Approximate values from a learned model (not simulated directly).

According to ML-r²SCAN+rVV10, AgK2SbO4 (space group I-4) has a distance to the next conduction band of 4.2 eV.